Surrogate-model predictions

| formula | symmetry | system | theory | result |
|---|---|---|---|---|
| zinc-blende GaP | - | interstitially diffusing Te in the +2 charge state | ML-r2SCAN | rate-limiting migration barrier 1.41 eV |
| Ge | Fd-3m | diffusing Mn interstitials with charge +2, diamond-cubic | surrogate HSE06 | migration energy 0.51 eV |
| La2O3 | - | +4 state of interstitial Zr, hexagonal | ML-HSE06 | kinetic barrier to long-range diffusion 1.72 eV |
| WS2 | P63/mmc | Cl migration by the interstitial mechanism, bulk 2H, charge -1 | ML-estimated r2SCAN | kinetic barrier to long-range diffusion 0.77 eV |
| Si | Fd-3m | interstitial Ta carrying total charge +2, diamond-cubic | ML-HSE06 | kinetic barrier to long-range diffusion 2.38 eV |
| zinc-blende InP | - | interstitially diffusing Ni [+1] | ML-r2SCAN | rate-limiting migration barrier 0.45 eV |
| CdTe | F-43m | C migration by the interstitial mechanism, zinc-blende, charge 0 | surrogate HSE06 | migration barrier 0.87 eV |
| Ga2O3 | - | interstitial Ni, q = 0, β-phase | surrogate r2SCAN | migration energy 0.31 eV |
| Hf0.5Zr0.5O2 in hafnia's polar orthorhombic form, with Hf and Zr in alternate (001) planes | - | Ta interstitial in the +5 charge state | ML-predicted r2SCAN | diffusion barrier 2.55 eV |
| InGaZnO4 | - | Ar interstitial, q = 0, ordered crystalline | ML-r2SCAN | kinetic barrier to long-range diffusion 1.03 eV |
| Sc2O3 | Ia-3 | F_O bound to a nearest-neighbour O vacancy in charge state +1, bixbyite | estimated r2SCAN | energy barrier for diffusion (excluding formation) 2.22 eV |
| ZrN | - | Nb_N + V_N complex, rock-salt | estimated r2SCAN | migration barrier 3.92 eV |